Estimates, from a fitted model

# ML-estimated characteristic Debye temperature [kelvin]; ML-estimated Vickers hardness [gigapascals]; ML-estimated formation enthalpy [eV per atom]; ML-estimated bulk modulus [GPa]
Ni0.552Ru0.368As | 336 5.5 -0.34 152
S2SnZn | 246 1.6 -0.67 40.4
Ca4P10Sn3Zn5 | 346 4.7 -0.65 62
Cd5O3 | 228 3.1 -0.9 84
In18Pd3Pt2 | 196 2.4 -0.35 72
Bi3NbTaZr | 206 2.7 -0.27 86
LaSr0.15Ba0.85VO4 | 404 7.9 -3.2 118
Ti3Ge | 375 9 -0.48 119
AuBaSi | 210 3.4 -0.64 61
Lu26Ru8Si9 | 229 6.9 -0.71 90
AlHfMg2 | 369 2.7 -0.19 71
Ba2Si2As2O3 | 274 5.6 -2.2 51
As5Cu5KRb2Sn | 222 2.6 -0.32 41.6
Cu2SbZr | 310 4.0 -0.46 114
Os0.05P0.95 | 460 7.1 -0.20 61
Ba5Bi5Ga4 (P4nc, no. 104) | 152 1.7 -0.77 34.2
O3SbSn | 280 5.1 -1.6 39.7
Eu5Ge9S6 | 263 3.2 -1.1 52
Co1.25Ge0.92Si0.08 | 409 7.2 -0.23 167
Al2In5Y | 205 1.7 -0.28 59
BeEu2Sb2 | 218 3.1 -0.9 44.2
IrTc0.75Zn0.25 (Pm-3m, no. 221) | 383 5.7 -0.20 288
B2Rh3Y | 524 14 -0.73 227
GeIRh (P-62m, no. 189) | 253 6.1 -0.49 87